Estimated by a model fitted to DFT

We ran ML-estimated r2SCAN on the +1 state of the Ti interstitial in HfO2 (P21/c) (monoclinic) and found that its migration energy is 2.8 eV.